Machine-learning estimates, not calculations

ML-predicted HSE06 gives a barium dopant on a hafnium site adjacent to a vanadium interstitial defect in baddeleyite-type HfO₂ a binding energy (positive if they attract) (Ba_Hf(-2) + vanadium_i(+3) → Ba_Hf–vanadium_i(+1)) of 2.01 eV.